Ac$_2$BaVO$_6$ in R$\bar{3}$
functional: ML-r2SCAN+U
mean-field ordering temperature: 4.4 K